compound, space group, functional, result
ScRh3B4, "P6_3/m, No. 176", ML-r²SCAN, reflectance at the dip 48 %
AgGe14AsH11O6, "C2/c, No. 15", ML-r2SCAN+rVV10, longitudinal speed of sound 2.9 km s⁻¹